Estimated by a model fitted to DFT

P213 ZrOS(110) with an Ia-3 La2O3(110) overlayer / estimated r2SCAN+rVV10 / work of separation W_sep 2 J m⁻²
Fm-3m CaS(100) with a Pm-3m ZrRu(100) overlayer / estimated r2SCAN+rVV10 (remark: this method failed a lab check: work of separation) / work of separation W_sep 1.7 J m⁻²
Cu3Au(111)/PdSi(011) (MnP structure) / estimated r2SCAN+rVV10 (remark: this method has passed no lab check, and failed one on pairs that react) / work of separation W_sep 2.7 J m⁻²
Fm-3m Rb2PtCl6(110) with an Imma Ca3GeO(121) overlayer / estimated r2SCAN+rVV10 / work of separation W_sep 1.5 J m⁻²